Estimates for ideal, clean interfaces

formula; theory; remark; separation work [J/m2]
C2/m TaAs2(10-1) on P-3m1 PtTe2(0001); ML-predicted r²SCAN+rVV10; -; 0.51
Pm-3m ScPt3(100) on Fm-3m HfN(100); ML-predicted r²SCAN+rVV10; -; 3.66
ZrSi2(021)/MnPt(110); ML-predicted r²SCAN+rVV10; -; 3.38
Ti5Si4(101)/YNiBi(110); ML-predicted r²SCAN+rVV10; this method failed a lab check: work of separation; 2.41
Ir(110)/ilmenite-type CaSnO3(0001); ML-predicted r²SCAN+rVV10; this method failed a lab check: work of separation; 1.21
CoAl(100)/FeNi(001); ML-predicted r²SCAN+rVV10; -; 5.5
LaRhO3(001)/Sb2Se3(101); ML-predicted r²SCAN+rVV10; -; 0.8
ScGe2(010)/YB12(100); ML-predicted r²SCAN+rVV10; -; 3.24
SnO2(100)/PbTe(100); ML-predicted r²SCAN+rVV10; -; 0.45
ScAl3(111)/SrMg(111); ML-predicted r²SCAN+rVV10; -; 1.83
LuPd(110)/Li(110); ML-predicted r²SCAN+rVV10; -; 1.61
FePt(001)/ZnO(11-20); ML-predicted r²SCAN+rVV10; this method failed a lab check: work of separation; 1.94
KSnAs(10-10)/SrAs(10-10); ML-predicted r²SCAN+rVV10; -; 0.79
PdSi(011)/TiSb2(101); ML-predicted r²SCAN+rVV10; -; 1.69
TmAu(111)/monoclinic MoO2(100); ML-predicted r²SCAN+rVV10; -; 2.65
P4/nmm PaAs2(001) on Pm-3m ZrRh3(110); ML-predicted r²SCAN+rVV10; -; 3.77
Pm-3m LaAlO3(110) on Pnma LaFeO3(100); ML-predicted r²SCAN+rVV10; -; 3.5
LaMg2(110)/FeNi3(110); ML-predicted r²SCAN+rVV10; -; 3.27
Cc Cu2SnS3(010) on P-4m2 AlGaAs2(100) [zincblende (110)]; ML-predicted r²SCAN+rVV10; -; 1.76
Fd-3m YIr2(110) on Fd-3m Bi2Ru2O7(110); ML-predicted r²SCAN+rVV10; -; 3.59
Al(111)/ZrGe2(010); ML-predicted r²SCAN+rVV10; -; 2.31
TaB(010)/Cu2MgSiS4(110); ML-predicted r²SCAN+rVV10; this method failed a lab check: work of separation; 2.14
AlGaN2(100) [wurtzite (11-20)]/Ca3Ti2O7(110); ML-predicted r²SCAN+rVV10; -; 2.59
ScSi(001)/BiAlO3(11-20); ML-predicted r²SCAN+rVV10; this method failed a lab check: work of separation; 2.17
P63/mmc RhTe(10-10) on Pnma PtSi(011); ML-predicted r²SCAN+rVV10; -; 1.94
monoclinic HfO2(111)/BiOBr(001); ML-predicted r²SCAN+rVV10; -; 0.29
ZnTe(110)/RbSmO2(10-14); ML-predicted r²SCAN+rVV10; -; 0.46
I4/mmm WSi2(110) on Pm-3m TiTc(111); ML-predicted r²SCAN+rVV10; -; 5.82
YPd3(111)/MgI2(0001); ML-predicted r²SCAN+rVV10; this method failed a lab check: work of separation; 0.48
Os(0001)/Na2HgO2(001); ML-predicted r²SCAN+rVV10; this method failed a lab check: work of separation; 0.75
I4/mmm WSi2(101) on P-3m1 HfS2(0001); ML-predicted r²SCAN+rVV10; this method failed a lab check: work of separation; 0.44
Pd4S(100)/FeP2(001); ML-predicted r²SCAN+rVV10; this method failed a lab check: work of separation; 3.83